Machine-learning estimates, not calculations

Crystal; Symmetry; System; Theory; Result
wurtzite gallium nitride; P6_3mc; nearest-neighbor Mg_{Ga}–Na_{i} pair; estimated hybrid DFT (HSE06); pairing energy for neutral pair from neutral constituents (isolated defects minus complex) 3.68 eV
4H-silicon carbide; P6_3mc; nearest-neighbor B_{Si}–S_{Si} pair; estimated hybrid DFT (HSE06); pairing energy for B_{Si}⁻ + S_{Si}⁺ ⇌ (B_{Si}–S_{Si})⁰ (isolated defects minus complex) 0.72 eV
alpha-quartz silica; -; nearest-neighbor Cr_{i}–F_{i} pair; ML-predicted hybrid DFT (HSE06); pairing energy for Cr_{i}²⁺ + F_{i}⁻ ⇌ (Cr_{i}–F_{i})⁺ (isolated defects minus complex) 3.08 eV
cubic boron arsenide; F-43m; nearest-neighbor Ca_{B}–Sr_{B} pair; ML-estimated hybrid DFT (HSE06); pairing energy for Ca_{B}⁻ + Sr_{B}⁰ ⇌ (Ca_{B}–Sr_{B})⁻ (isolated defects minus complex) 0.44 eV
ferroelectric orthorhombic hafnium oxide; -; nearest-neighbor Ba_{Hf}–Lu_{Hf} pair; ML-predicted hybrid DFT (HSE06); pairing energy for neutral pair from neutral constituents (isolated defects minus complex) 0.54 eV
monoclinic ordered Hf0.5Zr0.5O2; Pc; nearest-neighbor Ga_{Zr}–F_{i} pair, ordered alloy; ML-estimated hybrid DFT (HSE06); pairing energy for Fermi level at the host's own trapped hole's level (isolated defects minus complex) 0.69 eV
zinc-blende cadmium telluride; F-43m; nearest-neighbor C_{Te}–N_{i} pair; estimated hybrid DFT (HSE06); pairing energy for C_{Te}⁰ + N_{i}⁺ ⇌ (C_{Te}–N_{i})⁺ (isolated defects minus complex) 1.88 eV
cubic calcium fluoride; Fm-3m; nearest-neighbor Nb_{Ca}–Cr_{i} pair; surrogate hybrid DFT (HSE06); pairing energy for Nb_{Ca}²⁺ + Cr_{i}⁺ ⇌ (Nb_{Ca}–Cr_{i})³⁺ (isolated defects minus complex) -0.18 eV
wurtzite aluminum nitride; P6_3mc; nearest-neighbor Sr_{Al}–Li_{i} pair; ML-predicted hybrid DFT (HSE06); pairing energy for neutral pair from neutral constituents (isolated defects minus complex) 5.32 eV
monoclinic gallium oxide; -; nearest-neighbor I_{O}–Nb_{Ga} pair; ML-estimated hybrid DFT (HSE06); pairing energy for I_{O}⁺ + Nb_{Ga}⁺ ⇌ (I_{O}–Nb_{Ga})²⁺ (isolated defects minus complex) -0.42 eV
A-type lanthanum oxide; -; nearest-neighbor Al_{La}–Ga_{La} pair; estimated hybrid DFT (HSE06); pairing energy for Fermi level in the middle of the gap (isolated defects minus complex) 0.26 eV
rutile SnO2; P42/mnm; C on Sn's site next to C on Sn's site; ML-estimated hybrid DFT (HSE06); pairing energy for C_{Sn}⁺ + C_{Sn}²⁺ ⇌ (C_{Sn}–C_{Sn})³⁺ (isolated defects minus complex) 1.57 eV